Approximate values from a learned model for known or invented materials (not simulated directly)

We ran ML-r2SCAN on a neutral B monovacancy (VB) in orthorhombic RuFe₂B₄ (ruthenium iron boride) (Immm) (under boron-rich conditions) and found that its formation energy E_f is 0.37 eV. When a neutral O monovacancy (VO) in monoclinic Ga₉O₁₂(AsO₄) (P2₁) (under oxygen-rich conditions) is calculated with ML-r2SCAN, the formation energy E_f is 2.43 eV. When a neutral Y monovacancy (VY) in orthorhombic YTaO₄ (yttrium tantalum oxide) (Pbcn) (under yttrium-rich conditions) is calculated with ML-r2SCAN, the formation energy E_f is 14.88 eV. When a neutral In monovacancy (VIn) in tetragonal Sr-Au-In compound Sr₂AuIn₇ (P-4m2) (under indium-rich conditions) is calculated with ML-r2SCAN, the formation energy E_f is 0.45 eV.